Source of all values: a machine-learned model estimating the named method's output, not calculations or measurements. Some random noise has been added.

If you need the pairing energy (isolated neutral defects minus neutral pair, positive if bound) for Br occupying one Si site and a single Mn atom replacing Si in adjacent positions in the Si (Fd-3m) lattice, surrogate HSE06 gives 2.0 eV.
Within the surrogate HSE06 approximation, the defect-pair binding energy for a pair of adjacent defects in In0.5Ga0.5As, with In and Ga in alternate (001) planes (the real alloy is mostly random) comprising Ni substituting for Ga and O at a site normally held by As (remark: all defects neutral) takes the value 0.2 eV.
Entry for one Au atom in an interstitial position added to a single P3V defect in silicon: surrogate HSE06 sequential binding energy (energy with which the preformed neutral cluster holds one further neutral interstitial) = about 4.7 eV.
Entry for a single Nb interstitial paired with Br occupying one Ge site at nearest-neighbour distance in Ge (Fd-3m): surrogate HSE06 neutral-pair binding energy = 2.14 eV.
The binding energy (energy released when two neutral defects form a neutral pair) that surrogate HSE06 assigns to a complex of the Pt_i defect and a single Fe interstitial at nearest-neighbour separation in Ge is about 1.17 eV.
System: the Au(111)/Ta2Si(112) (CuAl2 structure) boundary decorated with 9.1e14 C atoms per square centimetre (remark: not checked against measurements); functional: surrogate r2SCAN; work of adhesion (energy per area to part the interface into relaxed surfaces, leaving the impurity where the energy is lower): 1.2 J/m2.
If surrogate HSE06 is used for a complex of interstitial Co and Fe at an interstitial site at nearest-neighbour separation in quartz-type GeO2, the resulting pair dissociation energy (energy needed to split the neutral pair into isolated neutral defects) is 1.5 eV.
